Rough figures, taken from calculations and perturbed at random

approximate HSE06 hybrid DFT run on c-Si, Te–Pt defect pair (Te_Si–Pt_Si) (remark: at or just beyond a band edge in HSE06) finished: trap level Et − Ev (0/1−) = 1.37 eV
approximate HSE06 hybrid DFT run on alpha-GaN, vacancy–Mg defect pair (V_Ga–Mg_Ga) (remark: Mg_Ga–v_Ga can rearrange into a lower defect) finished: trap level Et − Ev (2−/3−) = 2.19 eV
approximate HSE06 hybrid DFT run on 3C-GaP, P vacancy (remark: v_P(-3) can rearrange into a lower defect; v_P can rearrange into a lower defect; a lower state of v_P(-3) may be missing) finished: trap level Et − Ev (1−/3−) = 2.3 eV
approximate HSE06 hybrid DFT run on wurtzite AlN in P6₃mc, Zn–Mg defect pair (Zn_Al–Mg_Al) finished: trap level Et − Ev (1−/2−) = 1.69 eV
approximate HSE06 hybrid DFT run on alpha-quartz O₂Si, Cu–C defect pair (Cuᵢ–C_O) (remark: the host may rearrange around C_O–Cu_i(-3); C_O–Cu_i(-3) may not be converged) finished: trap level Et − Ev (1−/3−) = 7.54 eV
approximate HSE06 hybrid DFT run on cubic AlAs, As vacancy finished: trap level Et − Ev (1+/1−) = 1.02 eV
approximate HSE06 hybrid DFT run on cubic O₃Y₂ in Ia3̄, Ge–Ca defect pair (Ge_Y–Ca_Y) finished: trap level Et − Ev (2+/1+) = 0.57 eV
approximate HSE06 hybrid DFT run on 4H-CSi, S–N defect pair (S_C–N_C) finished: trap level Et − Ev (1+/0) = 2.81 eV
approximate HSE06 hybrid DFT run on ordered Hf₀.₅Zr₀.₅O₂ in Pc, F–C defect pair (F_O–C_O), an ordered alloy (remark: the host may rearrange around C_O–F_O(+7); C_O–F_O(+7) may not be converged; the host may rearrange around C_O–F_O(+5)) finished: trap level Et − Ev (7+/5+) = 1.79 eV
approximate HSE06 hybrid DFT run on α-Al₂O₃ in R3̄c, oxygen–aluminum divacancy (V_O–V_Al) finished: trap level Et − Ev (0/1−) = 1.65 eV
approximate HSE06 hybrid DFT run on monoclinic ZrO2 in P21/c, Hf on Zr's site next to Nb on Zr's site finished: trap level Et − Ev (0/1−) = 4.78 eV
approximate HSE06 hybrid DFT run on monoclinic HfO₂, Zr–F defect pair (Zr_Hf–F_O) finished: trap level Et − Ev (0/1−) = 6.02 eV
approximate HSE06 hybrid DFT run on beta-N₄Si₃ in P6₃/m, B–Al defect pair (B_Si–Al_Si) finished: trap level Et − Ev (0/1−) = 1.14 eV
approximate HSE06 hybrid DFT run on rhombohedral LaAlO3 in R-3c, vacancy of O next to a vacancy of O finished: trap level Et − Ev (2+/1+) = 3.71 eV
approximate HSE06 hybrid DFT run on rock-salt MgO, Sc–Ga defect pair (Sc_Mg–Ga_Mg) finished: trap level Et − Ev (0/1−) = 6.18 eV
approximate HSE06 hybrid DFT run on zinc-blende AsGa, vacancy–Se defect pair (V_As–Se_As) (remark: the host may rearrange around Se_As–v_As(0); Se_As–v_As can rearrange into a lower defect) finished: trap level Et − Ev (2+/0) = 0.78 eV
approximate HSE06 hybrid DFT run on alpha-quartz GeO2 in P3121, N on O's site next to Si on Ge's site finished: trap level Et − Ev (1+/0) = 1.43 eV
approximate HSE06 hybrid DFT run on ZrSiO4 in I41/amd, F on O's site next to a vacancy of O finished: trap level Et − Ev (1−/2−) = 6.22 eV
approximate HSE06 hybrid DFT run on beta-Ga2O3 in C2/m, N on O's site finished: trap level Et − Ev (4+/2+) = 0.93 eV
approximate HSE06 hybrid DFT run on hexagonal La₂O₃ in P3̄m1, Sr–Si defect pair (Sr_La–Si_La) finished: trap level Et − Ev (0/2−) = 4.35 eV